Predictions of a model fitted to DFT for real and hypothetical materials

ML-r²SCAN+rVV10 with HSE06 band edges run on Nb(110) on In2O3(01−12) (corundum structure) finished: n-type Schottky barrier height = -0.65 eV
ML-r²SCAN+rVV10 with HSE06 band edges run on Pt(001) on Y2SiO5(001) (X2 oxyorthosilicate structure) finished: n-type Schottky barrier height = 4.09 eV
ML-r²SCAN+rVV10 with HSE06 band edges run on Bi₂O₃(010) (bismite structure) with a Na(110) overlayer finished: n-type Schottky barrier height = 0.50 eV
ML-r²SCAN+rVV10 with HSE06 band edges run on Y₂SiO₅(001) (X2 oxyorthosilicate structure) with a Cu(001) overlayer finished: n-type Schottky barrier height = 3.19 eV
ML-r²SCAN+rVV10 with HSE06 band edges run on BeO(101̄0) (wurtzite structure) with a Fe(110) overlayer finished: n-type Schottky barrier height = 5.09 eV
ML-r²SCAN+rVV10 with HSE06 band edges run on Ti(0001) on NaTaO3(001) (orthorhombic perovskite structure) finished: n-type Schottky barrier height = 0.01 eV
ML-r²SCAN+rVV10 with HSE06 band edges run on Ag(001) on LaPO4(010) (monazite structure) finished: n-type Schottky barrier height = 3.41 eV
ML-r²SCAN+rVV10 with HSE06 band edges run on Ta(110) on PbWO4(101) (scheelite structure) finished: n-type Schottky barrier height = 1.28 eV
ML-r²SCAN+rVV10 with HSE06 band edges run on LiTaO₃(112̄0) (lithium niobate structure) with a Co(0001) overlayer finished: n-type Schottky barrier height = 1.47 eV
ML-r²SCAN+rVV10 with HSE06 band edges run on Si₃N₄(101̄0) (β-silicon nitride structure) with a CuZn(110) overlayer finished: n-type Schottky barrier height = 3.57 eV
ML-r²SCAN+rVV10 with HSE06 band edges run on SiC(112̄0) (4H structure) with an Ag(001) overlayer finished: n-type Schottky barrier height = 1.52 eV
ML-r²SCAN+rVV10 with HSE06 band edges run on YVO₄(100) (zircon structure) with a W(110) overlayer finished: n-type Schottky barrier height = 0.39 eV
ML-r²SCAN+rVV10 with HSE06 band edges run on LaScO₃(100) (orthorhombic perovskite structure) with a Ru(0001) overlayer finished: n-type Schottky barrier height = 2.36 eV
ML-r²SCAN+rVV10 with HSE06 band edges run on HfGeO₄(001) (scheelite structure) with a Sb(0001) overlayer finished: n-type Schottky barrier height = 1.89 eV
ML-r²SCAN+rVV10 with HSE06 band edges run on LiF(110) (rock salt structure) with a V(110) overlayer finished: n-type Schottky barrier height = 4.83 eV
ML-r²SCAN+rVV10 with HSE06 band edges run on Hf(0001) on ThO2(110) (fluorite structure) finished: n-type Schottky barrier height = 1.78 eV
ML-r²SCAN+rVV10 with HSE06 band edges run on Si-terminated La₂SiO₅(010) (X1 oxyorthosilicate structure) with a Mo(110) overlayer finished: n-type Schottky barrier height = 1.86 eV
ML-r²SCAN+rVV10 with HSE06 band edges run on Al₂O₃(0001) (corundum structure) with a Pd(111) overlayer finished: n-type Schottky barrier height = 5.82 eV
ML-r²SCAN+rVV10 with HSE06 band edges run on ZnAl₂O₄(001) (spinel structure) with an Ag(001) overlayer finished: n-type Schottky barrier height = 2.33 eV
ML-r²SCAN+rVV10 with HSE06 band edges run on In₂O₃(110) (bixbyite structure) with a Ga(010) overlayer finished: n-type Schottky barrier height = -0.36 eV
ML-r²SCAN+rVV10 with HSE06 band edges run on NaTaO₃(001) (orthorhombic perovskite structure) with an Ag(001) overlayer finished: n-type Schottky barrier height = 0.21 eV
ML-r²SCAN+rVV10 with HSE06 band edges run on GaN(101̄0) (wurtzite structure) with a Sn(100) overlayer finished: n-type Schottky barrier height = 1.08 eV
ML-r²SCAN+rVV10 with HSE06 band edges run on CdF₂(111) (fluorite structure) with an AgMg(110) overlayer finished: n-type Schottky barrier height = 0.09 eV
ML-r²SCAN+rVV10 with HSE06 band edges run on Pt(111) on BN(110) (zinc blende structure) finished: n-type Schottky barrier height = 3.25 eV